Properties predicted by machine learning (not calculations).

Crystal & Space group & Case & Theory & Remark & Result \\
\hline
BaZnCrF$_{7}$(0 1 0) surface & P2$_{1}$/c & from the bulk band edges & ML-r2SCAN+U+rVV10 & - & valence band maximum below the vacuum level 7.6 eV \\
ScPdZn & P$\bar{6}$2m & - & ML-r²SCAN & - & formation energy from the elements -0.7 eV per atom \\
InAs/In$_{0.3125}$Ga$_{0.6875}$As$_{0.1875}$Sb$_{0.8125}$ heterostructure on InP(001) & - & - & ML-HSE06 + SOC & this method failed a lab check & CBM of the second layer relative to the first layer 0.7 eV \\
4H-SiC (000$\bar{1}$) with an Y$_{3}$Au$_{2}$ overlayer & - & - & ML-r2SCAN with HSE06 band edges & this method failed a lab check & n-type Schottky barrier 1.7 eV \\
VO(SO$_{4}$) & Cc & - & ML-r2SCAN+U and HSE06 & - & electronic contribution to the dielectric constant 3.4 \\
Ti10CuSn6 & R-3m & Ti migration by the interstitial mechanism, path: the easiest & ML-r2SCAN on a learned potential's paths & - & migration barrier E$_{m}$ 0.6 eV \\
Nb$_{6}$O(0 1 0) surface & P$\bar{1}$ & - & ML-r²SCAN & - & specific surface energy 2.3 J/m^2 \\
Zr$_{2}$TiPt$_{4}$Sb$_{4}$(1 0 2) surface & I$\bar{4}$2m & from the bulk band edges & ML-HSE06 & - & valence band maximum below the vacuum level 4.8 eV \\